Calculated results with some random noise added

approximate HSE06 gives an extra Li atom between lattice sites next to C substituting for O in monoclinic HfO2 a stabilization energy of the pair in C_O(0) + Li_i(+1) → C_O–Li_i(+1) of 0.61 eV.